Properties predicted by machine learning for real and hypothetical materials

## CoIrF6 (space group P-1)
ML-PBEsol+U results
total infrared intensity: 1975 km/mol

## FrNa2Au3P2 (space group R-3m)
ML-r²SCAN+rVV10 shifted to the HSE06 gap results
onset of direct absorption at 1 per μm: 0.99 eV

## BaNaIn7Se3S9 (space group Cmcm)
ML-r²SCAN shifted to the HSE06 gap results
refractive index at 589 nm: 2.72

## CrO3 (space group P6_3/m)
ML-DFT (r2SCAN) results
birefringence: 0.221

## SrCaZnF6 (space group P-31c)
ML-DFT (r2SCAN) results
ionic permittivity: 5.6

## Hf3TeSe5 (space group P31m)
ML-r²SCAN+rVV10 results
cohesive energy: 5.45 eV/atom

## La2Sn2O7 (space group P1)
ML-DFT (r2SCAN) results
universal anisotropy index: 0.229

## SrHf2MgNbO8 (space group C2/c)
ML-DFT (r2SCAN) results
r2SCAN gap without the coupling: 0.74 eV

## LaAsO (space group Pnma), (101) surface plane
ML-DFT (r2SCAN) results
tensile surface stress averaged over directions: 0.51 N/m

## W7Zr5 (space group P-3)
ML-DFT (r2SCAN) results
reflectance (dip in reflectance): 51.6 %

## Ba10Nb4O3 (space group I4/mmm)
ML-DFT (r2SCAN) results
net magnetic moment: 0.001 μB/atom

## LiTa6Nb4B10 (space group Immm)
ML-DFT (r2SCAN) results
absorption of a small sphere in water (400 to 700 nm): 12.5 μm²/μm³

## La4Pt2N5 (space group C2/m)
ML-DFT (r2SCAN) results
resistivity times mean free path along best axis: 20.3 ×10⁻¹⁶ Ω m²

## Zr7ReMoW2C10 (space group P4/mmm)
ML-r²SCAN+rVV10 results
cohesive energy: 7.75 eV/atom

## Na2La5Bi10 (space group C2/m)
ML-r²SCAN+rVV10 results
interband ε2 (1.25 eV): 19.1

## Ca2ZnGa3 (space group Pmc2_1)
ML-DFT (r2SCAN) results
bulk over shear modulus: 1.33